Surrogate-model predictions for possibly hypothetical materials

BaMgSn (P4/nmm, No. 129) by ML-r2SCAN, quasi-harmonic to first order => direction-averaged linear expansion coefficient α$_{L}$(300 K) computed with the r2SCAN functional 16.2 ppm/K